Surrogate-model predictions

Fm-3m Al (110) deposited on Cmcm BaCu<sub>4</sub>S<sub>3</sub> (011); ML-estimated r2SCAN+rVV10 (remark: this method failed a lab check: work of separation); work of separation 1.31 J/m²
Fm-3m Co<sub>2</sub>FeGa (111) deposited on P-3m1 Ta<sub>2</sub>C (0001); ML-estimated r2SCAN+rVV10; work of separation 5.39 J/m²
I4/mcm CoSn<sub>2</sub> (100) deposited on Fm-3m Na<sub>2</sub>O (110); ML-estimated r2SCAN+rVV10 (remark: this method failed a lab check: work of separation); work of separation 1 J/m²
Fm-3m CoSi<sub>2</sub> (111) deposited on Ibam Ti<sub>6</sub>Ge<sub>5</sub> (011); ML-estimated r2SCAN+rVV10; work of separation 3.42 J/m²
Fm-3m LaSe (100) deposited on P6<sub>2</sub>22 NbGe<sub>2</sub> (0001); ML-estimated r2SCAN+rVV10; work of separation 1.97 J/m²
Cmcm BaZnOS (010) deposited on P-3m1 BaMg<sub>2</sub>Sb<sub>2</sub> (0001); ML-estimated r2SCAN+rVV10; work of separation 0.45 J/m²
P-6m2 MoP(10-10) on Pm-3m CuAu3(110); ML-estimated r2SCAN+rVV10; work of separation 2.21 J/m²
Cmcm Hf<sub>3</sub>AlN (001) deposited on Pnma K<sub>2</sub>SO<sub>4</sub> (100); ML-estimated r2SCAN+rVV10 (remark: this method failed a lab check: work of separation); work of separation 0.77 J/m²